According to ML-hybrid DFT (HSE06), Li2CuVF8 (C2/m, #12) has an estimated band gap of 2.86 eV.
According to ML-DFT (r2SCAN), the (010) surface plane of NaSm2IO6 (P2_1/c, #14) has a surface energy of 0.84 J/m².
At the ML-hybrid DFT (HSE06) level, N on Se's site in TaHTeSe (R3m) (remark: further charges may be stable) shows a transition level above valence band (0/-1) of 0.17 eV.
At the ML-DFT (r2SCAN) level, Ti2InPoSe2 (P6_3/mmc, #194) shows a phonon-limited resistivity at 300 K of 136 μΩ cm.
According to ML-r2SCAN+rVV10, the (12-30) surface plane of CsMo3Te3 (P6_3/m, #176) has a work function of 3.34 eV.
At the ML-r2SCAN+rVV10 with HSE06 band edges level, a HfSi2(001) [Cmcm]/SiO2(101) [P4_12_12] Schottky contact (remark: this method failed a lab check) shows an electron barrier of 2.82 eV.
According to ML-RPBE, the (110) surface plane of CuCo (Pm-3m, #221) has an adsorption energy of H by RPBE of -0.33 eV.
At the ML-HSE06 on a learned potential's paths level, Sr migration by the vacancy mechanism in SrFeO4 (C2/c) (charge: 2, path: the easiest) shows a migration barrier of 1.20 eV.
According to ML-DFT (r2SCAN), AgBi2ScTe5 (Cmc2_1, #36) has an electron effective mass of 0.42 electron masses.
According to ML-hybrid DFT (HSE06), SrZn3B2H4PtO11 (I4mm, #107) has an estimated band gap of 3.61 eV.
At the ML-r2SCAN+rVV10 level, amorphous silicon titanium hafnium oxide (Ti/(Si+Ti+Hf) = 0.16, Hf/(Si+Ti+Hf) = 0.09) (remark: a learned potential made the glass) shows a density of 2.89 g/cm³.
According to ML-DFT (r2SCAN), amorphous Ge58Se42 (remark: a learned potential made the glass) has a static dielectric constant of 21.4.
At the ML-r2SCAN with HSE06 band edges level, Ga-site Fe (Fe(Ga)) in InGa7As8 (F-43m, #216) (remark: further charges may be stable) shows a transition level above valence band (0/-1) of 0.52 eV.
According to ML-r2SCAN with HSE06 band edges, Ca vacancy in Ca2RhO5 (Pna21) (in the growth that favours it most) (remark: further charges may be stable) has a formation energy with Fermi level in mid gap of 2.83 eV.
According to ML-r2SCAN+rVV10, Ca3MgSn3 (C2/m, #12) has an estimated band gap of 0.00 eV.
At the ML-r2SCAN+rVV10 level, the MoSi2(001) (molybdenum disilicide structure)/Mo(110) interface (remark: this method failed a lab check) shows a work of separation of 4.75 J/m².
At the ML-GW (G0W0 from HSE06) level, InAs3O6 (Pnma) shows an estimated band gap of 5.15 eV.
According to ML-DFT (r2SCAN), C6H6LaNO8S (P-1, #2) has a hole mass of 10.4 m_e.
According to an ML model of the study of a defect (r2SCAN, against HSE06's band edges), an interstitial H atom (H(i)) in calcium metasilicate (P2_1/c, #14) (remark: further charges may be stable) has a defect's formation energy in mid-gap, under the growth that favours it of 1.08 eV.
According to ML-r2SCAN with HSE06 band edges, Ti3Au on GaN(000-1) (remark: this method failed a lab check) has an electron barrier of 0.64 eV.
According to ML-r2SCAN+rVV10, amorphous Hf41Si32Y27 oxide (remark: a learned potential made the glass) has a density of 6.08 g/cm³.
At the ML-hybrid DFT (HSE06) level, Rb4Sn(P2S6)2 (P2_13, #198) shows an estimated band gap of 3.11 eV.
At the ML-DFT (r2SCAN) level, Hg3Bi4 (R-3m, #166) shows a plasma frequency of 7.16 eV.
At the ML-r2SCAN+rVV10 level, amorphous Nb49C26H19O6 at 2.481 g/cm³ (remark: a learned potential made the glass) shows a formation energy of -0.27 eV/atom.